amorphous 64Ta2O5-36Na2O (mol%) by ML-DFT (r2SCAN) (remark: a learned potential made the glass) -> static dielectric constant 15
a-Al0.36Si0.34Y0.3O0.668N0.668 by ML-DFT (r2SCAN) (remark: a learned potential made the glass) -> static dielectric constant 12
amorphous 64.7Ga2O3-20.2SiO2-11.8WO3-3.4In2O3 (mol%) by ML-DFT (r2SCAN) (remark: a learned potential made the glass) -> static dielectric constant 10
amorphous Lu37B27Pd23Hf13 oxide by ML-DFT (r2SCAN) (remark: a learned potential made the glass) -> static dielectric constant 13
amorphous 53Sc2O3-47Al2O3 (mol%) by ML-DFT (r2SCAN) (remark: a learned potential made the glass) -> static dielectric constant 14
amorphous 74.4SiO2-16.3La2O3-9.3SrO (mol%) by ML-DFT (r2SCAN) (remark: a learned potential made the glass) -> static dielectric constant 10
amorphous 36.8Ta2O5-30.7Nb2O5-24.6ZrO2-7.9Ga2O3 (mol%) by ML-DFT (r2SCAN) (remark: a learned potential made the glass) -> static dielectric constant 19
a-In7Se64S29 by ML-DFT (r2SCAN) (remark: a learned potential made the glass) -> static dielectric constant 9
amorphous 34.3Al2O3-50.7HfO2-14.9La2O3 (mol%) by ML-DFT (r2SCAN) (remark: a learned potential made the glass) -> static dielectric constant 16
amorphous Si52B38La10 oxynitride with 5% N by ML-DFT (r2SCAN) (remark: a learned potential made the glass) -> static dielectric constant 5.5
amorphous Ga56Zr44 oxide by ML-DFT (r2SCAN) (remark: a learned potential made the glass) -> static dielectric constant 16
a-Ge20Se31Te40S9 by ML-DFT (r2SCAN) (remark: a learned potential made the glass) -> static dielectric constant 15
amorphous Nb74Ti12Ga7Zr7 oxide by ML-DFT (r2SCAN) (remark: a learned potential made the glass) -> static dielectric constant 23
amorphous Al45Ba33Si18Sc4 oxynitride with 12% N by ML-DFT (r2SCAN) (remark: a learned potential made the glass) -> static dielectric constant 11
amorphous 35.5TiO2-16.4Y2O3-32.9WO3-15.1Nb2O5 (mol%) by ML-DFT (r2SCAN) (remark: a learned potential made the glass) -> static dielectric constant 18
amorphous P12Si80S8 by ML-DFT (r2SCAN) (remark: a learned potential made the glass) -> static dielectric constant 14
amorphous 68SiO2-21CaO-11ZrO2 (mol%) by ML-DFT (r2SCAN) (remark: a learned potential made the glass) -> static dielectric constant 7.0
amorphous 55.7Ta2O5-36.1PbO-8.2Al2O3 (mol%) by ML-DFT (r2SCAN) (remark: a learned potential made the glass) -> static dielectric constant 18
amorphous Si–B–O–N (23.8 at.% Si, 15.9 at.% B, 38 at.% O and 22.3 at.% N) by ML-DFT (r2SCAN) (remark: a learned potential made the glass) -> static dielectric constant 4.8
amorphous 63.8SnO2-16MgO-13.8ZnO-6.4In2O3 (mol%) by ML-DFT (r2SCAN) (remark: a learned potential made the glass) -> static dielectric constant 14
amorphous 37B2O3-39.7SrO-23.3SiO2 (mol%) by ML-DFT (r2SCAN) (remark: a learned potential made the glass) -> static dielectric constant 7.0
amorphous Al63La18Ge19 oxide by ML-DFT (r2SCAN) (remark: a learned potential made the glass) -> static dielectric constant 11
amorphous 67SnO2-33SrO (mol%) by ML-DFT (r2SCAN) (remark: a learned potential made the glass) -> static dielectric constant 14
amorphous 53La2O3-47Ta2O5 (mol%) by ML-DFT (r2SCAN) (remark: a learned potential made the glass) -> static dielectric constant 21
amorphous In76Te24 oxide by ML-DFT (r2SCAN) (remark: a learned potential made the glass) -> static dielectric constant 17
amorphous 26.6Ta2O5-35SiO2-13.3Ga2O3-25.2HfO2 (mol%) by ML-DFT (r2SCAN) (remark: a learned potential made the glass) -> static dielectric constant 11
amorphous La68Ta32 oxide by ML-DFT (r2SCAN) (remark: a learned potential made the glass) -> static dielectric constant 23
amorphous 83Ga2O3-17In2O3 (mol%) by ML-DFT (r2SCAN) (remark: a learned potential made the glass) -> static dielectric constant 12
amorphous 58SiO2-42CaO (mol%) by ML-DFT (r2SCAN) (remark: a learned potential made the glass) -> static dielectric constant 8
amorphous 64.4HfO2-14.9Ta2O5-20.7GeO2 (mol%) by ML-DFT (r2SCAN) (remark: a learned potential made the glass) -> static dielectric constant 16
a-Si0.69Ba0.31O1.188N0.335 by ML-DFT (r2SCAN) (remark: a learned potential made the glass) -> static dielectric constant 9
amorphous Ge81K16Si3 oxide by ML-DFT (r2SCAN) (remark: a learned potential made the glass) -> static dielectric constant 6.8